Surrogate-model predictions

Formula, Symmetry, System, Theory, Result
rhombohedral LaAlO₃, -, Mg_Al-Sn_Al associate, ML-predicted HSE06, "Eb ((Mg_Al-Sn_Al)•• from Mg_Al• + Sn_Al•, > 0 is attractive) 0.02 eV"
β-Si3N4, P63/m, Ti on Si's site next to Zr on Si's site, surrogate HSE06, "Eb ((Ti_Si-Zr_Si)′′′ from Ti_Si′ + Zr_Si′′, > 0 is attractive) -0.39 eV"
InGaZnO₄, P2/m, "Al_Ga-K_Ga associate, alloy with ordered site occupancy", ML-predicted HSE06, "Eb ((Al_Ga-K_Ga)′′ from Al_Ga× + K_Ga′′, > 0 is attractive) 0.11 eV"
diamond-cubic Ge, Fd-3m, O on Ge's site next to interstitial N, ML-predicted HSE06, "Eb ((O_Ge-Nᵢ)′ from O_Ge× + Nᵢ′, > 0 is attractive) 1.86 eV"
polar orthorhombic HfO₂, Pca2₁, Se_O-Oᵢ associate, ML-HSE06, "Eb (Fermi level at the host's own trapped hole's level, > 0 is attractive) 0.34 eV"
alpha-SnO, P4/nmm, Ti_Sn-Liᵢ associate, ML-HSE06, "Eb ((Ti_Sn-Liᵢ)• from Ti_Sn× + Liᵢ•, > 0 is attractive) 0.04 eV"
diamond cubic Si, Fd3̄m, Sb_Si-Crᵢ associate, surrogate HSE06, "Eb ((Sb_Si-Crᵢ)• from Sb_Si• + Crᵢ×, > 0 is attractive) 0.08 eV"
anatase TiO₂, I4₁/amd, As_Ti-W_Ti associate, surrogate HSE06, "Eb (Fermi level at the host's own trapped hole's level, > 0 is attractive) 0.07 eV"
ZnTe, F-43m, Hf on Zn's site next to Li on Zn's site, surrogate HSE06, "Eb (Fermi energy at the conduction band edge, > 0 is attractive) 0.11 eV"
tetragonal SrTiO3, I4/mcm, Fe on Sr's site next to Nb on Ti's site, estimated HSE06, "Eb ((Fe_Sr-Nb_Ti)× from Fe_Sr′ + Nb_Ti•, > 0 is attractive) 0.02 eV"
wurtzite GaN, -, Ca_Ga-Nb_Ga associate, ML-predicted HSE06, "Eb (neutral defects, > 0 is attractive) 2.93 eV"
zincblende GaAs, F4̄3m, Si_Ga-Fᵢ associate, estimated HSE06, "Eb ((Si_Ga-Fᵢ)× from Si_Ga• + Fᵢ′, > 0 is attractive) 0.49 eV"
low quartz (SiO₂), -, As_O-Sr_Si associate, ML-estimated HSE06, "Eb (Fermi energy at the conduction band edge, > 0 is attractive) -0.81 eV"
cubic GaSb, -, V_Sb-Fᵢ associate, ML-estimated HSE06, "Eb (Fermi energy at the conduction band edge, > 0 is attractive) 0.88 eV"
bixbyite In₂O₃, Ia3̄, Lu_In-Mnᵢ associate, estimated HSE06, "Eb ((Lu_In-Mnᵢ)• from Lu_In× + Mnᵢ•, > 0 is attractive) 0.12 eV"
baddeleyite (ZrO₂), -, Be_Zr-Ti_Zr associate, estimated HSE06, "Eb ((Be_Zr-Ti_Zr)′′′ from Be_Zr′′ + Ti_Zr′, > 0 is attractive) -0.17 eV"